Estimated by a model fitted to DFT

Mn diffusing interstitially in α-quartz germanium oxide (#152) (q=+3) was studied in estimated r2SCAN, where its migration barrier equals 0.36 eV.